Estimated by a model fitted to DFT

{"formula": "film of HfN(100) on NiGe(101)", "xc": "surrogate r²SCAN+rVV10", "work of separation [J/m²]": 2.8}
{"formula": "P6222 TaGe2(10-10) on P63/mmc V2AlC(0001)", "xc": "surrogate r²SCAN+rVV10", "work of separation [J/m²]": 4.06}
{"formula": "Ta(110)/TaN(001) (rock salt structure)", "xc": "surrogate r²SCAN+rVV10", "remark": "this method has passed no lab check, and failed one on pairs that react", "work of separation [J/m²]": 3.48}
{"formula": "film of Pd(100) on TiO(20-1)", "xc": "surrogate r²SCAN+rVV10", "work of separation [J/m²]": 3.7}
{"formula": "P6/mmm LaGa2(10-11) on P63/mmc Ti2AlC(0001)", "xc": "surrogate r²SCAN+rVV10", "work of separation [J/m²]": 2.96}
{"formula": "film of MgAg(111) on Pd(111)", "xc": "surrogate r²SCAN+rVV10", "work of separation [J/m²]": 3.25}
{"formula": "film of TaN(10-10) [P-62m] on TaGe2(10-10)", "xc": "surrogate r²SCAN+rVV10", "work of separation [J/m²]": 3.99}
{"formula": "film of Ir3Si(110) on BaCO3(101)", "xc": "surrogate r²SCAN+rVV10", "remark": "this method failed a lab check: work of separation", "work of separation [J/m²]": 1.33}
{"formula": "P-3m1 Co2AlSi2(01-11) on R-3m RbLaO2(10-14)", "xc": "surrogate r²SCAN+rVV10", "remark": "this method failed a lab check: work of separation", "work of separation [J/m²]": 0.51}
{"formula": "film of MgPd(110) on W2C(101)", "xc": "surrogate r²SCAN+rVV10", "work of separation [J/m²]": 3.1}
{"formula": "film of TaNi2(001) on YZn(110)", "xc": "surrogate r²SCAN+rVV10", "work of separation [J/m²]": 3.68}
{"formula": "film of LaRh2(111) on Nb2Se(100)", "xc": "surrogate r²SCAN+rVV10", "work of separation [J/m²]": 2.12}